Estimates, from a fitted model

For each compound: ML-estimated modulus of elasticity [GPa]; ML-estimated mean atomic volume [Å³]; ML-estimated linear thermal expansion coefficient [10⁻⁶/K]; ML-estimated melting point [kelvins]
V$_2$Bi$_4$SrO$_{12}$ 77, 15.04, 10.1, 1300
Pd$_8$P$_{41}$ 120, 17.84, 7.8, 1100
Mn$_3$NiTl$_{0.2175}$N$_{0.6525}$ 180, 12.34, 13.9, 1400
Cu$_2$Ga$_{0.04}$Ge$_{0.96}$Se$_3$ 56, 21.7, 9.5, 980
Pd0.6Mo0.4 250, 14.76, 9.0, 1800
Al$_7$Rh$_2$Co 210, 14.63, 11.9, 1500
HgH$_4$N$_{10}$O$_4$ 18, 11.53, 28.0, 350
SrAl0.7Ga0.3Ge (P6/mmm) 90, 25.0, 15.1, 1300